Machine-learning estimates, not calculations

According to surrogate r2SCAN, N migration by the interstitial mechanism in InP [F-43m] (zinc-blende, charge +2) has a migration barrier of 1.54 eV.